Estimates, from a fitted model

# ML-estimated Debye temperature [K]; ML-estimated heat of formation [eV/atom]; ML-estimated rigidity modulus [GPa]; ML-estimated bulk modulus B [GPa]
P6/mmm NiC6 = 745, 0.27, 100, 170
Fm-3m SnNi2Mo = 241, -0.12, 48.1, 170
PtYbP = 227, -1.30, 47.4, 140
I4_1md PdLaGe = 229, -0.97, 29.5, 110
ErAs12Ru4 = 353, -0.47, 71, 140
AlLaPd = 227, -0.82, 26.7, 79
Ce3Zn2P6 = 324, -1.13, 43.2, 80
NdLa12 = 145, -0.05, 14.8, 28
C2/c SrZnSi2O6 = 511, -3.02, 58, 100
Ag8Ge = 203, 0.02, 24.9, 100
BiCu2Mg = 201, -0.10, 28.3, 73
DyV2Sn20 = 202, -0.13, 25.5, 59
Sn2MnEu = 214, -0.52, 30.5, 47
FeSiCl6 = 205, -1.32, 8.8, 16
Sr3ZnPdO6 = 406, -2.27, 58, 130
CuYbAs = 257, -0.87, 41.8, 79
Ba0.85Ir3.2Pt0.8As12 = 306, -0.57, 68, 140
Ca4As7Ni8 = 317, -0.70, 43.2, 80
HfN0.6545S0.2805 = 406, -1.85, 125, 220
Mn2GeIn = 286, -0.11, 39.3, 69
SnNiS3 = 271, -0.51, 28.0, 46
MgGeP2 (magnesium germanium phosphide) = 400, -0.41, 32.9, 71
Hf3Si3Mo2 = 414, -0.77, 112, 180
La2.9Pr0.1CdN0.93O0.04 = 211, -0.85, 31.7, 61
P12GdPt4 = 389, -0.71, 77, 170
Ni0.36CeLa0.64Pt3 = 207, -1.03, 48.5, 140
SnBi6O5 = 185, -0.89, 26.7, 70
Nd2Rh0.018Ni0.882Si2.94 = 395, -0.87, 60, 100
Ni2Sb5 = 255, -0.19, 41.6, 90
Im-3m VNbTaSe = 321, -0.47, 78, 170
Zr2Al0.1Pb0.9C = 359, -0.80, 76, 140
LaP2Os2 = 324, -0.85, 80, 120